A fitted model's guesses (not calculations).

crystal & theory & remark & effective gate work function φm,eff [eV] \\
\hline
Nb3Al deposited on amorphous Al2O3, interfacial oxygen 4.5 nm⁻² & ML-r²SCAN & a learned potential made the glass; this method failed a lab check & 4.15 \\
CaTa deposited on amorphous HfSiO4 & ML-r²SCAN & a learned potential made the glass; this method failed a lab check & 3.66 \\
Sb3Tl deposited on amorphous Al2O3 & ML-r²SCAN & a learned potential made the glass; this method failed a lab check & 4.21 \\
crystalline NbYN2 on amorphous Al2O3 with 4.5 O/nm² between them & ML-r²SCAN & a learned potential made the glass; this method failed a lab check & 4.67 \\
PtY deposited on amorphous ZrO2 & ML-r²SCAN & a learned potential made the glass; this method failed a lab check & 3.61 \\
ScW deposited on amorphous SiO2 & ML-r²SCAN & a learned potential made the glass; this method failed a lab check & 3.32 \\
largely disordered AlBa deposited on amorphous ZrO2 & ML-r²SCAN & a learned potential made the glass; this method failed a lab check & 3.52 \\
crystalline NbTaN2 deposited on amorphous HfSiO4 & ML-r²SCAN & a learned potential made the glass; this method failed a lab check & 4.91 \\
crystalline Ti3WN4 deposited on amorphous Al2O3 & ML-r²SCAN & a learned potential made the glass; this method failed a lab check & 3.42 \\
Ir3Ga deposited on amorphous HfSiO4, interfacial oxygen 4.5 nm⁻² & ML-r²SCAN & a learned potential made the glass; this method failed a lab check & 5.52 \\
Lu3Ni on amorphous Al2O3 & ML-r²SCAN & a learned potential made the glass; this method failed a lab check & 3.38 \\
crystalline TiZrC2 deposited on amorphous HfO2 & ML-r²SCAN & a learned potential made the glass; this method failed a lab check & 4.69 \\
crystalline Si3W on amorphous Al2O3 with 4.5 O/nm² between them & ML-r²SCAN & a learned potential made the glass; this method failed a lab check & 4.22 \\
Cd3Ti deposited on amorphous Al2O3, interfacial oxygen 2 nm⁻² & ML-r²SCAN & a learned potential made the glass; this method failed a lab check & 3.99 \\
Hf3As on amorphous ZrO2 & ML-r²SCAN & a learned potential made the glass; this method failed a lab check & 3.69 \\
Y3Si on amorphous Al2O3 & ML-r²SCAN & a learned potential made the glass; this method failed a lab check & 3.35 \\
La3Al on amorphous ZrO2 & ML-r²SCAN & a learned potential made the glass; this method failed a lab check & 3.57 \\
crystalline AuMo deposited on amorphous Al2O3, interfacial oxygen 2 nm⁻² & ML-r²SCAN & a learned potential made the glass; this method failed a lab check & 4.90 \\
crystalline Pt3Ti on amorphous HfSiO4 with 2 O/nm² between them & ML-r²SCAN & a learned potential made the glass; this method failed a lab check & 5.23 \\
BiLu on amorphous ZrO2 with 4.5 O/nm² between them & ML-r²SCAN & a learned potential made the glass; this method failed a lab check & 3.67 \\
V3W on amorphous Al2O3 & ML-r²SCAN & a learned potential made the glass; this method failed a lab check & 3.87 \\
ReTi deposited on amorphous HfO2, interfacial oxygen 4.5 nm⁻² & ML-r²SCAN & a learned potential made the glass; this method failed a lab check & 3.94 \\
Zr3W deposited on amorphous SiO2 & ML-r²SCAN & a learned potential made the glass; this method failed a lab check & 3.60 \\
CdPt deposited on amorphous HfO2 & ML-r²SCAN & a learned potential made the glass; this method failed a lab check & 4.26 \\